Surrogate-model predictions

Within surrogate r2SCAN+rVV10, I4_1/amd WB(001)/Fm-3m NaH(100) (remark: this method failed a lab check: work of separation) is found to have a work of separation of 1.22 J/m².

Fm-3m Ag(111)/Fm-3m Na2O(111) was studied in surrogate r2SCAN+rVV10 (remark: this method failed a lab check: work of separation), where its work of separation equals 0.53 J/m².

Within surrogate r2SCAN+rVV10, Fd-3m MgAl2O4(100)/Pm-3m ScF3(100) is found to have a work of separation of 2.74 J/m².

a film of In(101) on β-silicon nitride-structured Si3N4(10−10) was studied in surrogate r2SCAN+rVV10 (remark: this method failed its lab check), where its work of separation equals 1.01 J/m².

R-3m LiPb(11-20)/Fd-3m ScNi2(111) was studied in surrogate r2SCAN+rVV10, where its work of separation equals 2.17 J/m².

I4/mmm In(110)/Fd-3m PrMg2(111) was studied in surrogate r2SCAN+rVV10, where its work of separation equals 2.04 J/m².

Within surrogate r2SCAN+rVV10, Fm-3m HoTe(100)/P6/mmm TaB2(0001) is found to have a work of separation of 2.3 J/m².

Cmcm LaRh(001) on Cmcm NiB(111) was studied in surrogate r2SCAN+rVV10, where its work of separation equals 2.77 J/m².

P4/mbm Mo3B2(110)/F-43m GaP(110) was studied in surrogate r2SCAN+rVV10 (remark: this method failed a lab check: work of separation), where its work of separation equals 3.09 J/m².

Within surrogate r2SCAN+rVV10, Fm-3m Ag(111) on R-3m TlSbTe2(0001) (remark: this method failed a lab check: work of separation) is found to have a work of separation of 0.6 J/m².

Within surrogate r2SCAN+rVV10, P4/mmm FePd(101) on P6/mmm SrPd5(10-10) is found to have a work of separation of 3.31 J/m².

a film of Cd(0001) on LiYF4(101) was studied in surrogate r2SCAN+rVV10 (remark: this method failed a lab check: a work of adhesion's change between two substrates), where its work of separation equals 0.29 J/m².

Within surrogate r2SCAN+rVV10, Fd-3m Si(100)/Pm-3m K3OI(110) is found to have a work of separation of 0.39 J/m².

R-3m RbTmS2(10-14) on R-3m Sr2NI(10-14) was studied in surrogate r2SCAN+rVV10, where its work of separation equals 1.06 J/m².

Cmcm BaPd(010)/R-3m Th3N4(0001) was studied in surrogate r2SCAN+rVV10 (remark: this method failed a lab check: work of separation), where its work of separation equals 0.73 J/m².

Within surrogate r2SCAN+rVV10, Pm-3m HoHg(110)/F-43m CdSe(110) (remark: this method failed a lab check: work of separation) is found to have a work of separation of 1.54 J/m².

Within surrogate r2SCAN+rVV10, Pm-3n V3Si(100)/P6_3/mmc MoS2(0001) (remark: this method failed a lab check: work of separation) is found to have a work of separation of 1.5 J/m².

Within surrogate r2SCAN+rVV10, I4/mmm Pt2Si(112)/Fm-3m La(111) is found to have a work of separation of 3.76 J/m².

P4_2/mnm RuO2(101)/Fm-3m ZrN(100) was studied in surrogate r2SCAN+rVV10, where its work of separation equals 3.11 J/m².

Within surrogate r2SCAN+rVV10, P4/mmm CuAu(101)/P6_3mc CdSe(0001)A (remark: this method failed a lab check: work of separation) is found to have a work of separation of 0.91 J/m².

Pnma FeB(110) on P4/mmm TiAlN2(110) [rock salt (100)] was studied in surrogate r2SCAN+rVV10, where its work of separation equals 2.04 J/m².

Within surrogate r2SCAN+rVV10, a film of Ce(111) on Mo-ended SrMoO3(001) (remark: this method has passed no lab check, and failed one on pairs that react) is found to have a work of separation of 2.9 J/m².

F-43m ZnSe(111)A/P-42_1m BaS3(100) was studied in surrogate r2SCAN+rVV10, where its work of separation equals 0.71 J/m².

Fm-3m Al(100) on I4/mmm In(110) was studied in surrogate r2SCAN+rVV10, where its work of separation equals 1.26 J/m².

Fm-3m ScSb(100)/R-3m Cs2O(0001) was studied in surrogate r2SCAN+rVV10 (remark: this method failed a lab check: work of separation), where its work of separation equals 0.47 J/m².

I4/mcm W2B(001)/P6_3/mmc Tb(10-10) was studied in surrogate r2SCAN+rVV10, where its work of separation equals 4.08 J/m².

P-3m1 Sc2C(0001)/Cmcm NiB(010) was studied in surrogate r2SCAN+rVV10, where its work of separation equals 3.66 J/m².

Im-3m W(110) on F-43m InSb(100) was studied in surrogate r2SCAN+rVV10 (remark: this method failed a lab check: work of separation), where its work of separation equals 2.55 J/m².

Pnma NaMgF3(001)/Fd-3m La2Zr2O7(110) was studied in surrogate r2SCAN+rVV10, where its work of separation equals 0.62 J/m².

Pm-3m MgAu(100)/Pm-3m Ti3InN(100) was studied in surrogate r2SCAN+rVV10, where its work of separation equals 2.49 J/m².

R-3 ZnPtF6(01-12)/I-42d CuInSe2(101) was studied in surrogate r2SCAN+rVV10, where its work of separation equals 0.61 J/m².

Within surrogate r2SCAN+rVV10, F-43m CuI(110)/P3_121 BaZnO2(0001) is found to have a work of separation of 0.54 J/m².